# Properties predicted by machine learning for possibly hypothetical materials

ML-r2SCAN, quasi-harmonic to first order run on Gd2Hf2IrO9 (#44) finished: r²SCAN orientation-averaged coefficient of linear thermal expansion at 300 K = 6.7 ppm/°C
ML-r2SCAN, quasi-harmonic to first order run on Pr2Ti2O7 (#227) finished: r²SCAN orientation-averaged coefficient of linear thermal expansion at 300 K = 13.0 ppm/°C
ML-r2SCAN, quasi-harmonic to first order run on MgZr3As4 (#65) finished: r²SCAN orientation-averaged coefficient of linear thermal expansion at 300 K = 10.7 ppm/°C
ML-DFT-r2SCAN run on Hf3MoN4 (I-4) finished: average linear thermal expansion coefficient at 300 K = 6.1 ppm/°C
ML-DFT-r2SCAN run on MoIrAl3 (#166) finished: average linear thermal expansion coefficient at 300 K = 7.4 ppm/°C
ML-r2SCAN, quasi-harmonic to first order run on Mg2CuRh4Au5 (Cmmm) finished: r²SCAN orientation-averaged coefficient of linear thermal expansion at 300 K = 12.9 ppm/°C
ML-DFT-r2SCAN run on Hf3GeO8 (I-42m) finished: average linear thermal expansion coefficient at 300 K = 7.1 ppm/°C
ML-r2SCAN, quasi-harmonic to first order run on V3Cr3Ge (Fd-3m) finished: r²SCAN orientation-averaged coefficient of linear thermal expansion at 300 K = 7.7 ppm/°C
ML-r2SCAN, quasi-harmonic to first order run on K4CdSeS2 (#2) finished: r²SCAN orientation-averaged coefficient of linear thermal expansion at 300 K = 25.8 ppm/°C
ML-r2SCAN, quasi-harmonic to first order run on Li3Gd3BiAs4O18 (#1) finished: r²SCAN orientation-averaged coefficient of linear thermal expansion at 300 K = 9.3 ppm/°C
ML-r2SCAN+rVV10, quasi-harmonic to first order run on Pd3Hg4 (P-31m) finished: r²SCAN orientation-averaged coefficient of linear thermal expansion at 300 K = 18.9 ppm/°C
ML-r2SCAN+rVV10 run on GeSe (#86) finished: average linear thermal expansion coefficient at 300 K = 14.0 ppm/°C